# Estimates from a network trained on simulations for possibly hypothetical materials

ML-HSE run on LiCuInBr6 [#102] finished: predicted band-gap energy = 1.62 eV
ML-r²SCAN+rVV10 run on face-centered cubic platinum(100) deposited on hexagonal indium nitride (11-20) (remark: this method failed a lab check) finished: work of separation per unit area = 2.89 J m-2
ML-r²SCAN+rVV10 run on silver gallium selenide [#8] finished: hole effective mass mh* = 0.56 m₀
ML-HSE06+SOC run on interface of Al0.625Ga0.375As0.875P0.125 with In0.0625Al0.875Ga0.0625As (substrate: GaAs(001)) (remark: this method failed a lab check) finished: Ev(first layer) - Ev(second layer) = 0.07 eV